Estimates for ideal, clean interfaces

ML-predicted r2SCAN+rVV10 gives Pm-3m CsAu(110) on Fm-3m NaH(100) a work per unit area to separate the interface into two free surfaces of 0.3 J/m^2.
ML-predicted r2SCAN+rVV10 gives cubic TaC (100) deposited on tetragonal YSi2 (001) a work per unit area to separate the interface into two free surfaces of 1.43 J/m^2.
ML-predicted r2SCAN+rVV10 predicts that hexagonal WN (10-12) deposited on C49 ZrSi2 (021) has a work per unit area to separate the interface into two free surfaces of 3.89 J/m^2.
ML-predicted r2SCAN+rVV10 gives Fm-3m Ag(111) on Fm-3m MgS(100) (remark: this method failed a lab check: work of separation) a work per unit area to separate the interface into two free surfaces of 0.67 J/m^2.
ML-predicted r2SCAN+rVV10 predicts that face-centered cubic Pt (100) deposited on monoclinic Ni3Sn4 (20-1) has a work per unit area to separate the interface into two free surfaces of 3.62 J/m^2.
ML-predicted r2SCAN+rVV10 gives P4/nmm NdOCl(001) on Fddd RuGa2(001) a work per unit area to separate the interface into two free surfaces of 0.43 J/m^2.
ML-predicted r2SCAN+rVV10 gives Pd (111) in contact with Ta-terminated TaN (0001) (tungsten carbide type) (remark: this method has passed no lab check, and failed one on pairs that react) a reversible work per unit area to separate the interface into two free surfaces of 5.66 J/m^2.
ML-predicted r2SCAN+rVV10 gives face-centered cubic Rh (100) deposited on cubic Yb (111) a work per unit area to separate the interface into two free surfaces of 3.74 J/m^2.
ML-predicted r2SCAN+rVV10 gives tetragonal CrO2 (100) deposited on hexagonal SrAgP (10-12) (remark: this method failed a lab check: work of separation) a work per unit area to separate the interface into two free surfaces of 1.82 J/m^2.
ML-predicted r2SCAN+rVV10 gives D03 LaMg3 (110) deposited on tetragonal TiSb2 (101) a work per unit area to separate the interface into two free surfaces of 1.84 J/m^2.
ML-predicted r2SCAN+rVV10 predicts that hexagonal Co (0001) deposited on cubic Cs2TeBr6 (111) (remark: this method failed a lab check: work of separation) has a work per unit area to separate the interface into two free surfaces of 0.94 J/m^2.
ML-predicted r2SCAN+rVV10 gives tetragonal Nb5Se4 (100) deposited on tetragonal HfSiS (001) a work per unit area to separate the interface into two free surfaces of 0.19 J/m^2.
ML-predicted r2SCAN+rVV10 gives monoclinic As2Te3 (001) deposited on tetragonal ZnF2 (100) a work per unit area to separate the interface into two free surfaces of 0.34 J/m^2.
ML-predicted r2SCAN+rVV10 predicts that Re (0001) in contact with W5Si3-type W5Si3 (101) (remark: this method has passed no lab check, and failed one on pairs that react) has a reversible work per unit area to separate the interface into two free surfaces of 5.04 J/m^2.
ML-predicted r2SCAN+rVV10 gives MgCu2-type NdPt2 (110) deposited on NaCl-type KH (110) (remark: this method failed a lab check: work of separation) a work per unit area to separate the interface into two free surfaces of 1.32 J/m^2.
ML-predicted r2SCAN+rVV10 gives hexagonal Pt2B (0001) deposited on rhombohedral PtTe (0001) a work per unit area to separate the interface into two free surfaces of 1.99 J/m^2.
ML-predicted r2SCAN+rVV10 gives R-3m PtCoO2(01-12) on P63/mmc MnAs(10-10) a work per unit area to separate the interface into two free surfaces of 1.49 J/m^2.
ML-predicted r2SCAN+rVV10 gives P-31m PbSb2O6(10-12) on F-43m BeSe(100) a work per unit area to separate the interface into two free surfaces of 2.16 J/m^2.
ML-predicted r2SCAN+rVV10 gives P-6m2 MoC(10-11) on R-3m Sb(0001) a work per unit area to separate the interface into two free surfaces of 1.67 J/m^2.
ML-predicted r2SCAN+rVV10 gives cubic LaPt2 (100) deposited on orthorhombic ScGe2 (010) a work per unit area to separate the interface into two free surfaces of 2.96 J/m^2.
ML-predicted r2SCAN+rVV10 gives CuAu-type NbIr (101) deposited on cubic FeNi3 (111) a work per unit area to separate the interface into two free surfaces of 4.61 J/m^2.
ML-predicted r2SCAN+rVV10 predicts that orthorhombic HfSi (110) deposited on hexagonal TiB2 (0001) has a work per unit area to separate the interface into two free surfaces of 4.13 J/m^2.
ML-predicted r2SCAN+rVV10 gives cubic LuMg (100) deposited on rhombohedral SrSn2As2 (0001) a work per unit area to separate the interface into two free surfaces of 1.83 J/m^2.
ML-predicted r2SCAN+rVV10 predicts that tetragonal CuMnAs (100) deposited on cubic ZnSe (110) (remark: this method failed a lab check: work of separation) has a work per unit area to separate the interface into two free surfaces of 0.7 J/m^2.
ML-predicted r2SCAN+rVV10 gives tetragonal FeNi (001) deposited on cubic HfO2 (110) (remark: this method failed a lab check: work of separation) a work per unit area to separate the interface into two free surfaces of 2.1 J/m^2.
ML-predicted r2SCAN+rVV10 gives hexagonal HfB2 (10-11) deposited on hexagonal Hf (10-10) a work per unit area to separate the interface into two free surfaces of 3.96 J/m^2.
ML-predicted r2SCAN+rVV10 gives cubic Laves phase YRh2 (100) deposited on orthorhombic AlGaN2 (100) [wurtzite (11-20)] (remark: this method failed a lab check: work of separation) a work per unit area to separate the interface into two free surfaces of 2.65 J/m^2.
ML-predicted r2SCAN+rVV10 gives Pm-3m LiTl(100) on P42/nmc HfO2(100) (remark: this method failed a lab check: work of separation) a work per unit area to separate the interface into two free surfaces of 1.77 J/m^2.
ML-predicted r2SCAN+rVV10 gives hexagonal Dy (10-11) deposited on monoclinic BaBiO3 (111) (remark: this method failed a lab check: work of separation) a work per unit area to separate the interface into two free surfaces of 4.76 J/m^2.
ML-predicted r2SCAN+rVV10 gives R-3m Bi(0001) on Pbcn V2C(010) a work per unit area to separate the interface into two free surfaces of 1.9 J/m^2.
ML-predicted r2SCAN+rVV10 predicts that I4/mcm CoSn2(110) on P63/mmc Sr(10-11) has a work per unit area to separate the interface into two free surfaces of 1.95 J/m^2.
ML-predicted r2SCAN+rVV10 predicts that tetragonal Sr3Ti2O7 (001) deposited on tetragonal Ga2AsP (100) [zincblende (110)] has a work per unit area to separate the interface into two free surfaces of 0.88 J/m^2.